Learned estimates of DFT results for possibly hypothetical materials (not simulated directly).

ML-r2SCAN+U run on Ti₁₁W₄O₂₇ [P1̄] finished: E_f = -2.9 eV/atom
ML-DFT (r2SCAN) run on CaY2SnC [P4/mmm] finished: predicted VBM–CBM gap = 0.0 eV